Formula & Space group & Theory & Bulk modulus [GPa] \\
\hline
MoV$_{3}$Ta$_{2}$ & #166 & ML-r2SCAN meta-GGA & 224 \\